Task: estimate the ML-r²SCAN result for AuRh5Y6 in #65.
Answer: stiffness coefficient c12 86 GPa

Task: estimate the ML-r²SCAN result for PtGa2Sc3 in #65.
Answer: stiffness coefficient c12 48 GPa

Task: estimate the ML-r²SCAN result for Na9Ge2PdC12S7 in Fddd.
Answer: stiffness coefficient c12 26 GPa

Task: estimate the ML-r²SCAN result for GaAu5In in #123.
Answer: stiffness coefficient c12 104 GPa

Q: What does ML-r²SCAN give for AlCr6Si in #123?
A: The stiffness coefficient c12 is 30 GPa.

Q: What does ML-r²SCAN give for Sr7IrB6O18 in #148?
A: The stiffness coefficient c12 is 53 GPa.

Task: estimate the ML-r²SCAN+U result for NiCu3Cs2F10 in #2.
Answer: stiffness coefficient c12 29 GPa

Task: estimate the ML-r²SCAN result for Au15W2Ni6Zr in #123.
Answer: stiffness coefficient c12 139 GPa

Task: estimate the ML-r²SCAN result for PdZn2F8 in #12.
Answer: stiffness coefficient c12 50 GPa

Task: estimate the ML-r²SCAN result for Ir2AlHfMg in #119.
Answer: stiffness coefficient c12 147 GPa

Task: estimate the ML-r²SCAN result for Pt3Hf2Mg in #74.
Answer: stiffness coefficient c12 140 GPa

Task: estimate the ML-r²SCAN result for Ti5IrTa in #123.
Answer: stiffness coefficient c12 109 GPa

Task: estimate the ML-r²SCAN+rVV10 result for P3As2S6 in #166.
Answer: stiffness coefficient c12 20 GPa

Q: What does ML-r²SCAN+rVV10 give for Ba2SbAl in #160?
A: The stiffness coefficient c12 is 15 GPa.

Task: estimate the ML-r²SCAN result for ScVRu2 in P4/mmm.
Answer: stiffness coefficient c12 118 GPa

Task: estimate the ML-r²SCAN result for Rh4TiZr5 in #123.
Answer: stiffness coefficient c12 133 GPa